Estimates, from a fitted model

compound | ML-estimated atomic volume [Å³ per atom]
MgV2MoPb3O12 is 14.67
P21/c RbSnBiS4 is 28.4
Rb3ZnBrCl4O3 is 27.0
ZnY3F2 is 19.60
Cs2F4H2MoO3 is 17.08
PrSiSb is 25.0
NaEuPdS3 is 21.4
I4/mmm CaZnBi2 is 27.6